| compound | space group | case | functional | formation energy [eV] |
|---|---|---|---|---|
| monoclinic ZnK₂P₄O₁₂ | Cc | neutral vacancy on the phosphorus sublattice (V_P), P-rich | ML-r2SCAN | 10.6 |
| tetragonal AlCuGeS₄ | I4̄ | neutral vacancy on the aluminum sublattice (V_Al), Al-rich | ML-r2SCAN | 5.3 |
| hexagonal GaNiZn | P6₃/mmc | neutral vacancy on the nickel sublattice (V_Ni), Ni-rich | ML-r2SCAN | 0.5 |
| tetragonal AlSn₃ | P4̄m2 | neutral vacancy on the tin sublattice (V_Sn), Sn-rich | ML-r2SCAN | 1.8 |
| RbBe2(FeO3)Br2 | R-3c | neutral Fe vacancy, Fe-rich | ML-r2SCAN | 7.2 |
| tetragonal Zn₄ScBa₃ | P4/mmm | neutral vacancy on the zinc sublattice (V_Zn), Zn-rich | ML-r2SCAN | 0.5 |
| tetragonal Ti₄Ta₃Mg₈N₃ | P4/mmm | neutral vacancy on the nitrogen sublattice (V_N), N-rich | ML-r2SCAN | 4.1 |
| trigonal In₅RhPr₃ | P3m1 | neutral vacancy on the indium sublattice (V_In), In-rich | ML-r2SCAN | 1.5 |
| monoclinic CoGeSe | P2₁ | neutral vacancy on the selenium sublattice (V_Se), Se-rich | ML-r2SCAN+rVV10 | 3.2 |
| orthorhombic SbBSeS₃ | Pbca | neutral vacancy on the boron sublattice (V_B), B-rich | ML-r2SCAN+rVV10 | 2.4 |
| Cs2NdTbTe4 | P1 | neutral Te vacancy, Te-rich | ML-r2SCAN | 4.1 |
| MoGaAl | Cmcm | neutral Mo vacancy, Mo-rich | ML-r2SCAN | 2.1 |
| monoclinic Sn₃PbS₄ | Pm | neutral vacancy on the sulfur sublattice (V_S), S-rich | ML-r2SCAN+rVV10 | 2.3 |
| orthorhombic GaDy₄S₂ | Cmcm | neutral vacancy on the sulfur sublattice (V_S), S-rich | ML-r2SCAN+rVV10 | 5.1 |
| Zr4TaC5 | R-3m | neutral C vacancy, C-rich | ML-r2SCAN | 0.6 |
| orthorhombic WCuAgS₄ | I222 | neutral vacancy on the sulfur sublattice (V_S), S-rich | ML-r2SCAN | 2.6 |
| orthorhombic Mo₂Ti₂N₃ | Cmmm | neutral vacancy on the titanium sublattice (V_Ti), Ti-rich | ML-r2SCAN | 3.2 |
| Ba2Pt3ZnB4 | P-4m2 | neutral B vacancy, B-rich | ML-r2SCAN | 0.3 |
| orthorhombic GeTa₂O₇ | Ibam | neutral vacancy on the oxygen sublattice (V_O), O-rich | ML-r2SCAN+rVV10 | 3.6 |
| hexagonal GdO₃H₃ | P6₃/m | neutral vacancy on the gadolinium sublattice (V_Gd), Gd-rich | ML-r2SCAN+rVV10 | 13.3 |
| cubic GaMnZn₂ | Fm3̄m | neutral vacancy on the zinc sublattice (V_Zn), Zn-rich | ML-r2SCAN | 0.0 |
| Cu6SnWS8 | F-43m | neutral Cu vacancy, Cu-rich | ML-r2SCAN | 0.8 |
| tetragonal Ni₇LuO₈ | I4/mmm | neutral vacancy on the lutetium sublattice (V_Lu), Lu-rich | ML-r2SCAN+U | 8.0 |
| monoclinic InCu₂SbS₄ | Cm | neutral vacancy on the sulfur sublattice (V_S), S-rich | ML-r2SCAN+rVV10 | 1.7 |
| orthorhombic IrPt₂O₆ | Pmn2₁ | neutral vacancy on the oxygen sublattice (V_O), O-rich | ML-r2SCAN | 2.7 |
| CuZn(SO4)2 | P21/c | neutral O vacancy, O-rich | ML-r2SCAN | 2.5 |
| rhombohedral Rh₂Mg₃ | R3̄ | neutral vacancy on the rhodium sublattice (V_Rh), Rh-rich | ML-r2SCAN | 1.2 |
| tetragonal Sr₄Ge₃O₁₀ | I4/mmm | neutral vacancy on the oxygen sublattice (V_O), O-rich | ML-r2SCAN | 4.1 |
| O3-CoO₂ | - | neutral vacancy on the oxygen sublattice (V_O), O-rich | ML-r2SCAN+U | 1.9 |
| tetragonal Pt₅Co₃ | P4/mmm | neutral vacancy on the cobalt sublattice (V_Co), Co-rich | ML-r2SCAN | 1.3 |
| orthorhombic ZrSi | Pnma | neutral vacancy on the zirconium sublattice (V_Zr), Zr-rich | ML-r2SCAN | 4.1 |
| Mn3Ru4Ga | Pmmm | neutral Mn vacancy, Mn-rich | ML-r2SCAN | 2.7 |